Machine-learning estimates, not calculations

4H-silicon carbide, S$_\text{Si}$-Ni$_\text{Si}$ complex by ML-predicted HSE (remark: shallow levels aren't counted) -> (1-/0) CTL above the VBM 2.59 eV
monoclinic HfO2 in P21/c, Zr on Hf's site next to interstitial Be by surrogate HSE (remark: shallow levels aren't counted) -> (1-/0) CTL above the VBM 5.39 eV
h-boron nitride in P6$_3$/mmc, no. 194, Na$_\text{i}$-N$_\text{B}$ complex by ML-estimated HSE -> binding energy (neutral defects, positive = bound) 2.6 eV
silicon, Se$_\text{i}$ migration, q = 0 by estimated HSE -> migration barrier 1.56 eV
gallium phosphide, V$_\text{Ga}$-Cu$_\text{Ga}$ complex by ML-estimated HSE (remark: shallow levels aren't counted) -> (2-/1-) CTL above the VBM 0.92 eV
aluminum nitride, Mn$_\text{Al}$-Li$_\text{Al}$ complex by ML-HSE (remark: shallow levels aren't counted) -> (1-/0) CTL below the CBM 3.86 eV
rutile germania, Co$_\text{i}$-Co$_\text{i}$ complex by ML-predicted HSE (remark: shallow levels aren't counted) -> (2+/3+) CTL above the VBM 1.89 eV
β-silicon nitride, As$_\text{N}$-Al$_\text{Si}$ complex by surrogate HSE (remark: shallow levels aren't counted) -> (1-/0) CTL above the VBM 2.14 eV
zinc-blende GaAs in F-43m, Zn on Ga's site next to interstitial Co by ML-estimated HSE -> binding energy ((Zn$_\text{Ga}$-Co$_\text{i}$) (q = 0) from Zn$_\text{Ga}$ (q = -1) + Co$_\text{i}$ (q = +1), positive = bound) 0.45 eV
germanium, Te$_\text{Ge}$-Pt$_\text{Ge}$ complex by surrogate HSE -> binding energy ((Pt$_\text{Ge}$-Te$_\text{Ge}$) (q = +2) from Pt$_\text{Ge}$ (q = 0) + Te$_\text{Ge}$ (q = +2), positive = bound) 0.63 eV
monoclinic gallium(III) oxide, Cl$_\text{i}$-Lu$_\text{Ga}$ complex by ML-HSE -> binding energy (Fermi level in the middle of the gap, positive = bound) 0.3 eV
anatase titanium dioxide in I4$_1$/amd, no. 141, Li$_\text{i}$-Al$_\text{Ti}$ complex by ML-HSE -> binding energy (neutral defects, positive = bound) 3.19 eV
gallium nitride, Ta$_\text{Ga}$-Sc$_\text{Ga}$ complex by ML-HSE -> binding energy ((Sc$_\text{Ga}$-Ta$_\text{Ga}$) (q = +1) from Sc$_\text{Ga}$ (q = 0) + Ta$_\text{Ga}$ (q = +1), positive = bound) 0.27 eV
titanium nitride, vacancy-mediated zinc diffusion on the nitrogen sublattice by ML-predicted r²SCAN -> migration barrier 3.56 eV
alpha-quartz SiO2 in P3221, Be on Si's site next to Nb on Si's site by ML-HSE -> binding energy (neutral defects, positive = bound) 4.28 eV
zinc oxide, Ru$_\text{i}$ migration, q = +2 by estimated r²SCAN -> migration barrier 1.56 eV
HZO in Pc, no. 7, H$_\text{i}$-Sc$_\text{Zr}$ complex, ordered alloy structure by ML-HSE (remark: shallow levels aren't counted) -> (0/1+) CTL above the VBM 0.53 eV
magnesium oxide, vacancy-mediated manganese diffusion on the magnesium sublattice, q = -2 by ML-predicted HSE -> migration barrier 1.98 eV
A-type lanthana, Be$_\text{i}$-Zr$_\text{La}$ complex by estimated HSE (remark: shallow levels aren't counted) -> (1+/3+) CTL above the VBM 3.89 eV
bixbyite indium(III) oxide, Cu$_\text{i}$-Si$_\text{In}$ complex by ML-estimated HSE -> binding energy ((Si$_\text{In}$-Cu$_\text{i}$) (q = +2) from Si$_\text{In}$ (q = +1) + Cu$_\text{i}$ (q = +1), positive = bound) 0.36 eV
zirconium dioxide in P2$_1$/c, no. 14, Y$_\text{i}$ migration, monoclinic, q = +3 by ML-r²SCAN -> migration barrier 2.11 eV
rhombohedral LAO in R$\bar{3}$c, no. 167, Cr$_\text{i}$-In$_\text{Al}$ complex by ML-HSE -> binding energy (Fermi level at the valence band maximum, positive = bound) -0.05 eV
sapphire (aluminum oxide), Ni$_\text{i}$-La$_\text{Al}$ complex by estimated HSE -> binding energy ((La$_\text{Al}$-Ni$_\text{i}$) (q = +1) from La$_\text{Al}$ (q = 0) + Ni$_\text{i}$ (q = +1), positive = bound) 0.3 eV
indium phosphide, H$_\text{i}$-Cu$_\text{i}$ complex by ML-estimated HSE -> binding energy ((Cu$_\text{i}$-H$_\text{i}$) (q = 0) from Cu$_\text{i}$ (q = +1) + H$_\text{i}$ (q = -1), positive = bound) 0.88 eV
InGaZnO4 in P2/m, P on O's site next to Ta on Zn's site, an ordered alloy by ML-estimated HSE -> binding energy (neutral defects, positive = bound) 1.79 eV
wurtzite BeO in P63mc, In on Be's site next to interstitial Cu by ML-HSE -> binding energy ((In$_\text{Be}$-Cu$_\text{i}$) (q = -1) from In$_\text{Be}$ (q = -1) + Cu$_\text{i}$ (q = 0), positive = bound) 1.85 eV
C in Fd-3m, Hf migration by the vacancy mechanism, diamond-cubic, on C's site, paired with a vacancy of C, charge 0 by ML-estimated r²SCAN -> migration barrier 9.76 eV
CuAu-I ordered InGaAs$_2$, Re$_\text{Ga}$-Cu$_\text{In}$ complex, ordered alloy structure by ML-predicted HSE -> binding energy (neutral defects, positive = bound) 1.21 eV